Estimated by a model fitted to DFT

Formula & Symmetry & Case & Functional & Result \\
\hline
diamond cubic elemental silicon & - & interstitial Fe atom paired with an interstitial Mn atom (Fe$_{i}$–Mn$_{i}$) & ML-HSE06 & complex binding energy (neutral pair from neutral constituents, isolated defects minus complex) 0.57 eV \\
carbon (C) & Fd$\bar{3}$m & Nb at a substitutional site paired with an interstitial Cl atom (Nb$_{C}$–Cl$_{i}$) & estimated HSE06 & complex binding energy ((Nb$_{C}$–Cl$_{i}$)$^{+1}$ formed from Nb$_{C}^{+1}$ + Cl$_{i}^{0}$, isolated defects minus complex) 1.43 eV \\
HfZrO4 & Pc & C on O's site next to Li on Hf's site, an ordered alloy & estimated HSE06 & complex binding energy (neutral pair from neutral constituents, isolated defects minus complex) 7.84 eV \\
monoclinic hafnium dioxide & P2$_1$/c & In on the Hf site paired with Y on the Hf site (InHf–YHf) & ML-estimated HSE06 & complex binding energy ((In$_{Hf}$–Y$_{Hf}$)$^{-2}$ formed from In$_{Hf}^{-1}$ + Y$_{Hf}^{-1}$, isolated defects minus complex) -0.15 eV \\
α-aluminium oxide & - & W on the Al site paired with an interstitial H atom (W$_{Al}$–H$_{i}$) & ML-estimated HSE06 & complex binding energy (n-type limit, E$_F$ = E$_c$, isolated defects minus complex) 0.12 eV \\
low quartz (silicon dioxide) & - & Ca on the Si site paired with Sn on the Si site (CaSi–SnSi) & ML-predicted HSE06 & complex binding energy (neutral pair from neutral constituents, isolated defects minus complex) 0.88 eV \\
wurtzite gallium(III) nitride & P6$_3$mc & Si on the N site paired with an interstitial H atom (Si$_{N}$–H$_{i}$) & ML-HSE06 & complex binding energy ((Si$_{N}$–H$_{i}$)$^{+1}$ formed from Si$_{N}^{0}$ + H$_{i}^{+1}$, isolated defects minus complex) 0.65 eV \\
4H-carborundum & - & Ga on the C site paired with the C vacancy (GaC–VC) & ML-HSE06 & complex binding energy (p-type limit, E$_F$ = E$_v$, isolated defects minus complex) 0.68 eV \\
zinc-blende gallium(III) arsenide & - & As-on-Ga antisite defect paired with the Ga vacancy (AsGa–VGa) & ML-estimated HSE06 & complex binding energy ((As$_{Ga}$–V$_{Ga}$)$^{-2}$ formed from As$_{Ga}^{+1}$ + V$_{Ga}^{-3}$, isolated defects minus complex) 0.97 eV \\